{"compound": "ordered Sr₀.₅Ca₀.₅P₇", "space_group": "Pnma, No. 62", "method": "ML-DFT (r2SCAN)", "hole density of states mass [m_e]": 2.7}
{"compound": "Ga₂ZnSe₄", "space_group": "P-42m, No. 111", "method": "ML-DFT (r2SCAN)", "Debye temperature of the mean phonon frequency [K]": 305}
{"compound": "ReRbO₄", "space_group": "C2/m, No. 12", "method": "ML-r2SCAN with spin–orbit coupling", "conduction spin splitting [meV]": 0}
{"compound": "Tl₃RbCl₄", "space_group": "Cmmm, No. 65", "method": "ML-r2SCAN+rVV10 shifted to the HSE06 gap", "estimated onset above band gap [eV]": 0.07}
{"compound": "Sr4AgSb3O12", "space_group": "Im-3m", "method": "ML-DFT (r2SCAN)", "vibrational free energy (50 K) [meV/atom]": 54}
{"compound": "Mn8Au2InN", "space_group": "Cmmm", "method": "ML-DFT (r2SCAN)", "highest plasma frequency [eV]": 3.2}
{"compound": "PdAg₅Na₂KCl₁₃", "space_group": "I4/mmm, No. 139", "method": "ML-r2SCAN+rVV10", "reflectance (633 nm) [%]": 18}
{"compound": "C₆H₂CdN₂O₄", "space_group": "P2₁/c, No. 14", "method": "ML-r2SCAN+rVV10 shifted to the HSE06 gap", "refractive index at long wavelengths": 1.8}
{"compound": "Al₂La", "space_group": "P6/mmm, No. 191", "method": "ML-DFT (r2SCAN)", "magnetic moment [μB/atom]": 0.00}
{"compound": "InCo₈Nb₃", "space_group": "P3m1, No. 156", "method": "ML-DFT (r2SCAN)", "magnetic moment [μB/atom]": 1.11}
{"compound": "CsZn₁₅H₃₀Pt₆Pb", "space_group": "P2₁, No. 4", "method": "ML-DFT (r2SCAN)", "vibrational free energy (200 K) [meV/atom]": 109}
{"compound": "GeIrSe", "space_group": "P21", "method": "ML-hybrid DFT (HSE06)", "estimated band gap with spin-orbit coupling [eV]": 1.3}
{"compound": "C₇H₇ClN₂O₃", "space_group": "C2/c, No. 15", "method": "ML-DFT (r2SCAN)", "electron mass (along c) [m_e]": 4}
{"compound": "CaRaF2", "space_group": "R-3m", "method": "ML-DFT (r2SCAN)", "vibrational free energy (1000 K) [meV/atom]": -420}
{"compound": "Dy₃SbO₃", "space_group": "C2/m, No. 12", "method": "ML-r2SCAN shifted to the HSE06 gap", "onset of direct absorption at 10 per μm [eV]": 1.9}
{"compound": "Ag₃AuSb₂", "space_group": "R3, No. 146", "method": "ML-DFT (r2SCAN)", "permittivity at 633 nm (ε1)": -8}
{"compound": "VCr₂GaO₆", "space_group": "R3, No. 146", "method": "ML-r2SCAN shifted to the HSE06 gap", "refractive index at 589 nm": 2.2}
{"compound": "Sn₃CuGe₄B₈O₂₄", "space_group": "P2₁, No. 4", "method": "ML-r2SCAN shifted to the HSE06 gap", "estimated onset above band gap [eV]": 0.09}
{"compound": "ZrNb2Al6Fe3Pd6", "space_group": "P-4", "method": "ML-DFT (r2SCAN)", "hydrostatic bulk modulus [GPa]": 157}
{"compound": "Ca2FeZn3Sn4", "space_group": "P-4m2", "method": "ML-DFT (r2SCAN)", "resistivity times mean free path [×10⁻¹⁶ Ω m²]": 28}
{"compound": "CaPaF7", "space_group": "P21", "method": "ML-r2SCAN+U shifted to the HSE06 gap", "efficiency of an ideal solar cell 0.5 μm thick by direct absorption [%]": 0}
{"compound": "Al₃Ti₄Zr₁₂Ge₄SbC₈", "space_group": "I4mm, No. 107", "method": "ML-DFT (r2SCAN)", "elastic constant (C33) [GPa]": 280}
{"compound": "SrCa₂AsP", "space_group": "P4/mmm, No. 123", "method": "ML-DFT (r2SCAN)", "bulk over shear modulus": 1.4}
{"compound": "TmVSrO₆", "space_group": "P1, No. 1", "method": "ML-r2SCAN+U", "highest phonon frequency [cm-1]": 1052}